Surrogate-model predictions for materials that may not exist (not calculations).

ML HfSe2/TiN(100) / ML-r²SCAN+rVV10 with HSE06 band edges (remark: this method failed a lab check) / electron barrier: 0.14 eV
ML GaS/TaN(100) / ML-r²SCAN+rVV10 with HSE06 band edges (remark: this method failed a lab check) / electron barrier: 0.68 eV